Learned estimates of DFT results for real and hypothetical materials (not calculations):

## P-3m1 CaMg2As2(0001) on I4/mmm Rb2HgO2(001)
ML-r2SCAN+rVV10 results
remark: this method failed a lab check
ideal work of separation (W_sep): 0.53 J/m²

## PrCd(110) (Pm-3m) grown on GaP(110) (F-43m)
ML-r2SCAN+rVV10 results
remark: this method failed a lab check
ideal work of separation (W_sep): 1.93 J/m²

## Fm-3m CsH(100) on P63/mmc Ti(0001)
ML-r2SCAN+rVV10 results
remark: this method failed a lab check
ideal work of separation (W_sep): 1.36 J/m²

## CuRhO2(10-11) (R-3m) grown on CaSnO3(001) (Pnma)
ML-r2SCAN+rVV10 results
remark: this method failed a lab check
ideal work of separation (W_sep): 2.04 J/m²

## YAg(110) (Pm-3m) grown on PtSb(10-10) (P63/mmc)
ML-r2SCAN+rVV10 results
remark: this method failed a lab check
ideal work of separation (W_sep): 2.34 J/m²

## Pnna GeAsSe(001) on Cmce LaOS(110), fit 2
ML-r2SCAN+rVV10 results
remark: this method failed a lab check
ideal work of separation (W_sep): 0.35 J/m²

## SrRuO3(100) (Pnma) grown on Sr2SnS4(010) (Ama2)
ML-r2SCAN+rVV10 results
remark: this method failed a lab check
ideal work of separation (W_sep): 1.15 J/m²

## CuBSe2(103) (I-42d) grown on TaSi2(0001) (P6422)
ML-r2SCAN+rVV10 results
remark: this method failed a lab check
ideal work of separation (W_sep): 1.82 J/m²

## Rb2S(110) (Fm-3m) grown on AlF3(10-14) (R-3c)
ML-r2SCAN+rVV10 results
remark: this method failed a lab check
ideal work of separation (W_sep): 0.87 J/m²

## InAs(110) (F-43m) grown on GeSb2Te4(0001) (R-3m)
ML-r2SCAN+rVV10 results
remark: this method failed a lab check
ideal work of separation (W_sep): 0.29 J/m²

## ZnF2(100) (P42/mnm) grown on V2O5(001) (P21/m)
ML-r2SCAN+rVV10 results
remark: this method failed a lab check
ideal work of separation (W_sep): 0.22 J/m²

## C2/m TiO(20-1) on F-43m AlP(110)
ML-r2SCAN+rVV10 results
remark: this method failed a lab check
ideal work of separation (W_sep): 1.56 J/m²

## C(111) (Fd-3m) grown on LaAlO3(10-14) (R-3c)
ML-r2SCAN+rVV10 results
remark: this method failed a lab check
ideal work of separation (W_sep): 2.70 J/m²

## Nb3Si2(110) (P4/mbm) grown on AlN(10-10) (P63mc), fit 2
ML-r2SCAN+rVV10 results
remark: this method failed a lab check
ideal work of separation (W_sep): 2.62 J/m²

## CdSnP2(101) (I-42d) grown on InSe(0001) (P63/mmc)
ML-r2SCAN+rVV10 results
remark: this method failed a lab check
ideal work of separation (W_sep): 0.25 J/m²

## SiO2(101) (P41212) grown on Cu2O(111) (Pn-3m)
ML-r2SCAN+rVV10 results
remark: this method failed a lab check
ideal work of separation (W_sep): 2.08 J/m²

## CdZnTe2(100) (P-4m2) [zincblende (110)] grown on Ga2Se3(010) (Cc)
ML-r2SCAN+rVV10 results
remark: this method failed a lab check
ideal work of separation (W_sep): 0.38 J/m²

## Fm-3m Co2MnSi(111) on Pmmm KAuO2(011)
ML-r2SCAN+rVV10 results
remark: this method failed a lab check
ideal work of separation (W_sep): 2.48 J/m²

## Pnnm CaBr2(010) on P63/mmc Tm(0001)
ML-r2SCAN+rVV10 results
remark: this method failed a lab check
ideal work of separation (W_sep): 1.03 J/m²

## Sb2Se3(100) (Pnma) grown on Mg3NF3(100) (Pm-3m)
ML-r2SCAN+rVV10 results
remark: this method failed a lab check
ideal work of separation (W_sep): 0.36 J/m²

## GeO2(10-11) (P3121) grown on BaZnOS(110) (Cmcm)
ML-r2SCAN+rVV10 results
remark: this method failed a lab check
ideal work of separation (W_sep): 1.80 J/m²

## NiSi2(110) (Fm-3m) grown on MoTe2(0001) (P63/mmc), fit 2
ML-r2SCAN+rVV10 results
remark: this method failed a lab check
ideal work of separation (W_sep): 0.42 J/m²

## Pt(111) (Fm-3m) grown on Ta5Si3(110) (I4/mcm)
ML-r2SCAN+rVV10 results
remark: this method failed a lab check
ideal work of separation (W_sep): 5.84 J/m²

## Pm-3m CsPbCl3(100) on Cmcm Sr3Sn2O7(100)
ML-r2SCAN+rVV10 results
remark: this method failed a lab check
ideal work of separation (W_sep): 0.96 J/m²

## Mo2N(001) (I41/amd) grown on AlWO4(20-1) (C2/m)
ML-r2SCAN+rVV10 results
remark: this method failed a lab check
ideal work of separation (W_sep): 1.82 J/m²

## V3Sn(100) (Pm-3n) grown on Ti(0001) (P63/mmc), fit 3
ML-r2SCAN+rVV10 results
remark: this method failed a lab check
ideal work of separation (W_sep): 4.17 J/m²

## Pm-3m RuAl(100) on P21/c Mg3P2O8(011)
ML-r2SCAN+rVV10 results
remark: this method failed a lab check
ideal work of separation (W_sep): 0.87 J/m²

## CsAuCl3(112) (I4/mmm) grown on NbAs(101) (I41md)
ML-r2SCAN+rVV10 results
remark: this method failed a lab check
ideal work of separation (W_sep): 1.79 J/m²

## Pn-3m SiC2N4(100) on R-3 BaSnF6(11-20)
ML-r2SCAN+rVV10 results
remark: this method failed a lab check
ideal work of separation (W_sep): 0.82 J/m²

## Nd2O3(0001) (P-3m1) grown on BaSnO3(100) (Pm-3m)
ML-r2SCAN+rVV10 results
remark: this method failed a lab check
ideal work of separation (W_sep): 1.46 J/m²

## YCu5(10-10) (P6/mmm) grown on AuSn(10-11) (P63/mmc)
ML-r2SCAN+rVV10 results
remark: this method failed a lab check
ideal work of separation (W_sep): 2.66 J/m²

## TiNb3O6(10-11) (R-3) grown on ZrO2(100) (P42/nmc)
ML-r2SCAN+rVV10 results
remark: this method failed a lab check
ideal work of separation (W_sep): 1.74 J/m²